# Output of a DFT surrogate

- orthorhombic LiCdVO4 in Cmcm, No. 63: ML-r²SCAN hole mass 1.90 m_e
- orthorhombic ScSBr in Pmmn, No. 59: ML-r2SCAN+rVV10 hole mass 0.69 m_e